Estimated by a model fitted to DFT

At the ML-estimated HSE06 level, La on Hf's site next to Re on Hf's site in monoclinic HfO2 (P21/c) shows an Eb (neutral pair from neutral constituents, > 0 is attractive) of 3.4 eV. At the ML-predicted HSE06 level, the Zn_C–N_i center in 4H-SiC (P6_3mc, #186) shows an Eb (n-type limit, EF = Ec, > 0 is attractive) of -0.79 eV.